Within ML-r2SCAN meta-GGA, amorphous SiO2/HfO2 with an oxide layer of Sm (remark: a learned potential made the glass; this method failed a lab check; the HfO2 is largely crystalline) is found to have a threshold voltage shift of -0.492 V.
an amorphous SiO2–HfO2 dielectric stack incorporating a layer of Mg–Tl–O with cation fractions of 50% Mg and 50% Tl was studied in ML-r2SCAN meta-GGA (remark: a learned potential made the glass; this method failed a lab check; the HfO2 is largely crystalline), where its threshold voltage shift equals -0.831 V.
an amorphous SiO2–HfO2 dielectric stack incorporating a layer of U–Sr–O with cation fractions of 75% U and 25% Sr was studied in ML-r2SCAN meta-GGA (remark: a learned potential made the glass; this method failed a lab check; the HfO2 is largely crystalline), where its threshold voltage shift equals -0.350 V.
Within ML-r2SCAN meta-GGA, an amorphous SiO2–HfO2 dielectric stack incorporating a layer of Yb–Al–O with cation fractions of 75% Yb and 25% Al (remark: a learned potential made the glass; this method failed a lab check; the HfO2 is largely crystalline) is found to have a threshold voltage shift of -0.186 V.
Within ML-r2SCAN meta-GGA, an amorphous SiO2–HfO2 dielectric stack incorporating a layer of Ac–Lu–O with cation fractions of 75% Ac and 25% Lu (remark: a learned potential made the glass; this method failed a lab check; the HfO2 is largely crystalline) is found to have a threshold voltage shift of -0.511 V.
Within ML-r2SCAN meta-GGA, an amorphous SiO2–HfO2 dielectric stack incorporating a layer of La–V–O with cation fractions of 50% La and 50% V (remark: a learned potential made the glass; this method failed a lab check; the HfO2 is largely crystalline) is found to have a threshold voltage shift of -0.386 V.
Within ML-r2SCAN meta-GGA, an amorphous SiO2–HfO2 dielectric stack incorporating a layer of Be–In–O with cation fractions of 50% Be and 50% In (remark: a learned potential made the glass; this method failed a lab check; the HfO2 is largely crystalline) is found to have a threshold voltage shift of -0.038 V.
amorphous SiO2/HfO2 with an oxide layer of 50% Tc and 50% Ra was studied in ML-r2SCAN meta-GGA (remark: a learned potential made the glass; this method failed a lab check; the HfO2 is largely crystalline), where its threshold voltage shift equals -0.834 V.
an amorphous SiO2–HfO2 dielectric stack incorporating a layer of Cs–Zr–O with cation fractions of 75% Cs and 25% Zr was studied in ML-r2SCAN meta-GGA (remark: a learned potential made the glass; this method failed a lab check; the HfO2 is largely crystalline), where its threshold voltage shift equals -1.700 V.
Within ML-r2SCAN meta-GGA, an amorphous SiO2–HfO2 dielectric stack incorporating a layer of Ge–Sm–O with cation fractions of 75% Ge and 25% Sm (remark: a learned potential made the glass; this method failed a lab check; the HfO2 is largely crystalline) is found to have a threshold voltage shift of -0.169 V.
a-SiO2/a-HfO2 (Rb oxide layer, 10.9×10¹⁴ cations cm⁻²) was studied in ML-r2SCAN meta-GGA (remark: a learned potential made the glass; this method failed a lab check; the HfO2 is largely crystalline), where its threshold voltage shift equals -2.192 V.
an amorphous SiO2–HfO2 dielectric stack incorporating a layer of Po–Sc–O with cation fractions of 50% Po and 50% Sc was studied in ML-r2SCAN meta-GGA (remark: a learned potential made the glass; this method failed a lab check; the HfO2 is largely crystalline), where its threshold voltage shift equals -0.685 V.
amorphous SiO2/HfO2 with an oxide layer of 50% Al and 50% P was studied in ML-r2SCAN meta-GGA (remark: a learned potential made the glass; this method failed a lab check; the HfO2 is largely crystalline), where its threshold voltage shift equals -0.103 V.
an amorphous SiO2–HfO2 dielectric stack incorporating a layer of Sc–Gd–O with cation fractions of 75% Sc and 25% Gd was studied in ML-r2SCAN meta-GGA (remark: a learned potential made the glass; this method failed a lab check; the HfO2 is largely crystalline), where its threshold voltage shift equals -0.209 V.
an amorphous SiO2–HfO2 dielectric stack incorporating a layer of Ag–Pr–O with cation fractions of 75% Ag and 25% Pr was studied in ML-r2SCAN meta-GGA (remark: a learned potential made the glass; this method failed a lab check; the HfO2 is largely crystalline), where its threshold voltage shift equals -0.892 V.
an amorphous SiO2–HfO2 dielectric stack incorporating a layer of In–Be–O with cation fractions of 75% In and 25% Be was studied in ML-r2SCAN meta-GGA (remark: a learned potential made the glass; this method failed a lab check; the HfO2 is largely crystalline), where its threshold voltage shift equals -0.110 V.
amorphous SiO2/HfO2 with an oxide layer of 75% P and 25% Ca was studied in ML-r2SCAN meta-GGA (remark: a learned potential made the glass; this method failed a lab check; the HfO2 is largely crystalline), where its threshold voltage shift equals -0.546 V.
Within ML-r2SCAN meta-GGA, an amorphous SiO2–HfO2 dielectric stack incorporating a layer of Bi–B–O with cation fractions of 75% Bi and 25% B (remark: a learned potential made the glass; this method failed a lab check; the HfO2 is largely crystalline) is found to have a threshold voltage shift of -0.702 V.
Within ML-r2SCAN meta-GGA, an amorphous SiO2–HfO2 dielectric stack incorporating a layer of Pa–Ta–O with cation fractions of 75% Pa and 25% Ta (remark: a learned potential made the glass; this method failed a lab check; the HfO2 is largely crystalline) is found to have a threshold voltage shift of -0.207 V.
amorphous SiO2/HfO2 with a mixed-oxide dipole layer (50% Lu, 50% Na, 10.9×10¹⁴ cations/cm²) was studied in ML-r2SCAN meta-GGA (remark: a learned potential made the glass; this method failed a lab check; the HfO2 is largely crystalline), where its threshold voltage shift equals -1.020 V.
an amorphous SiO2–HfO2 dielectric stack incorporating a layer of Ta–Nd–O with cation fractions of 75% Ta and 25% Nd was studied in ML-r2SCAN meta-GGA (remark: a learned potential made the glass; this method failed a lab check; the HfO2 is largely crystalline), where its threshold voltage shift equals -0.223 V.
amorphous SiO2/HfO2 with an oxide layer of 50% Cs and 50% Mg was studied in ML-r2SCAN meta-GGA (remark: a learned potential made the glass; this method failed a lab check; the HfO2 is largely crystalline), where its threshold voltage shift equals -1.381 V.
amorphous SiO2/HfO2 with a mixed-oxide dipole layer (50% Ho, 50% Mg, 10.9×10¹⁴ cations/cm²) was studied in ML-r2SCAN meta-GGA (remark: a learned potential made the glass; this method failed a lab check; the HfO2 is largely crystalline), where its threshold voltage shift equals -0.343 V.
Within ML-r2SCAN meta-GGA, amorphous SiO2/HfO2 with a mixed-oxide dipole layer (50% Be, 50% P, 3.6×10¹⁴ cations/cm²) (remark: a learned potential made the glass; this method failed a lab check; the HfO2 is largely crystalline) is found to have a threshold voltage shift of -0.133 V.
an amorphous SiO2–HfO2 dielectric stack incorporating a layer of Ca–Mo–O with cation fractions of 50% Ca and 50% Mo was studied in ML-r2SCAN meta-GGA (remark: a learned potential made the glass; this method failed a lab check; the HfO2 is largely crystalline), where its threshold voltage shift equals -0.518 V.
Within ML-r2SCAN meta-GGA, an amorphous SiO2–HfO2 dielectric stack incorporating a layer of Sc–In–O with cation fractions of 75% Sc and 25% In (remark: a learned potential made the glass; this method failed a lab check; the HfO2 is largely crystalline) is found to have a threshold voltage shift of -0.115 V.
an amorphous SiO2–HfO2 dielectric stack incorporating a layer of Al–Ti–O with cation fractions of 50% Al and 50% Ti was studied in ML-r2SCAN meta-GGA (remark: a learned potential made the glass; this method failed a lab check; the HfO2 is largely crystalline), where its threshold voltage shift equals 0.081 V.
amorphous SiO2/HfO2 with an oxide layer of 75% Te and 25% Mg was studied in ML-r2SCAN meta-GGA (remark: a learned potential made the glass; this method failed a lab check; the HfO2 is largely crystalline), where its threshold voltage shift equals -0.727 V.
Within ML-r2SCAN meta-GGA, an amorphous SiO2–HfO2 dielectric stack incorporating a layer of Gd–Li–O with cation fractions of 75% Gd and 25% Li (remark: a learned potential made the glass; this method failed a lab check; the HfO2 is largely crystalline) is found to have a threshold voltage shift of -0.616 V.
Within ML-r2SCAN meta-GGA, an amorphous SiO2–HfO2 dielectric stack incorporating a layer of Nb–Ti–O with cation fractions of 50% Nb and 50% Ti (remark: a learned potential made the glass; this method failed a lab check; the HfO2 is largely crystalline) is found to have a threshold voltage shift of -0.164 V.
an amorphous SiO2–HfO2 dielectric stack incorporating a layer of In–Tc–O with cation fractions of 75% In and 25% Tc was studied in ML-r2SCAN meta-GGA (remark: a learned potential made the glass; this method failed a lab check; the HfO2 is largely crystalline), where its threshold voltage shift equals -0.157 V.
an amorphous SiO2–HfO2 dielectric stack incorporating a layer of Sr–Y–O with cation fractions of 50% Sr and 50% Y was studied in ML-r2SCAN meta-GGA (remark: a learned potential made the glass; this method failed a lab check; the HfO2 is largely crystalline), where its threshold voltage shift equals -0.839 V.